Machine-learning estimates, not calculations

ML-HSE06 gives a Ca substitutional on Zn next to an I substitutional on O in ZnGaInO₄ (No. 10) (an ordered alloy) a binding energy (positive if they attract) (Fermi level at the valence band's top) of 0.29 eV.